Every entry in this file is a machine-learned estimate of what the listed functional would return, not a calculated or measured result. Some random noise has been added.

Estimated binding energy of the complex (positive = bound) for neutral pair from neutral constituents for the Cl(O)–Hf(i) pair in hexagonal La2O3 (P-3m1) (ML-predicted HSE06): about -0.7 eV.
ML-predicted HSE06 puts the binding energy (positive if they attract) (between neutral defects) for the vacancy–Li complex (VO–LiHf) in monoclinic HfO₂ (#14) at 7.34 eV.
Using ML-predicted HSE06, we find that the complex binding energy for neutral defects (positive means attraction) for the (Sb_C + Re_C) complex in C (Fd-3m, cubic) is 3.7 eV.
The predicted pairing energy (neutral defects, > 0 is attractive) for the Sc self-interstitial adjacent to C incorporated on the O sublattice (Sc<sub>i</sub>–C<sub>O</sub>) in cubic Sc<sub>2</sub>O<sub>3</sub> (#206), using ML-predicted HSE06, is 5.37 eV.
The binding energy (positive if they attract) (between neutral defects) obtained with ML-predicted HSE06 for a defect pair of a bromine-on-oxygen substitution and a vanadium interstitial in IGZO (P2/m, No. 10, ordered arrangement of the alloy atoms) is -0.92 eV.
The short answer is that the ML-predicted HSE06 binding energy (positive if they attract) (between neutral defects) for a nearest-neighbor Nb_{Al}–Ag_{Al} pair in θ-Al2O3 is 5.9 eV.
Estimated E$_{b}$ for neutral defects (positive = bound) for a defect pair of a Sn dopant on a Si site and a Sc interstitial defect in beta-Si$_{3}$N$_{4}$ (ML-predicted HSE06): about 0.70 eV.
With exchange and correlation described by ML-predicted HSE06, the binding energy Eb (positive means attraction) for neutral defects for a pair made of C at the Sc position and an O vacancy in cubic scandium oxide (Ia-3) is 0.8 eV.
The ML-predicted HSE06 result for the defect-pair binding energy (all species neutral, positive for attraction) of the first-neighbour pair formed by an extra Zn atom on the monolayer and an empty Mo lattice site in MoTe$_2$ monolayer is 2.84 eV.
Going by ML-predicted HSE06, the pairing energy for neutral pair from neutral constituents (positive if bound) for a Ru–Ga defect pair (Ru_i–Ga_B) in cubic boron monoarsenide (F-43m) should be 0.6 eV.
In the ML-predicted HSE06 description of a boron–platinum defect pair (B<sub>Zr</sub>–Pt<sub>i</sub>) in monoclinic ZrO<sub>2</sub> (P2<sub>1</sub>/c, monoclinic), the E<sub>bind</sub> for neutral defects (energy released on pairing) is 5.5 eV.
For a rhenium-for-silicon substitution neighboring an iron-for-silicon substitution (Re_{Si}–Fe_{Si}) in zirconium silicate (ZrSiO4) (I41/amd, No. 141), the ML-predicted HSE06 pair binding energy (neutral defects, positive means attraction) is about 1.3 eV.
The table lists the ML-predicted HSE06 binding energy (positive if they attract) (between neutral defects) for the complex formed by Cl incorporated on the N sublattice and Ca incorporated on the B sublattice in boron nitride (F4̄3m) as 4.4 eV.
Using ML-predicted HSE06, we find that the defect binding energy (pair and separate parts all uncharged, positive means bound) for a defect pair in WSe$_2$ monolayer with Co occupying one W site next to an added Sc atom on top of the layer is about 4.1 eV.
The complex binding energy for neutral pair from neutral constituents (energy cost of separating the pair) that ML-predicted HSE06 assigns to H on S's site next to Sb on S's site in zinc-blende ZnS (F-43m) is 1.21 eV.
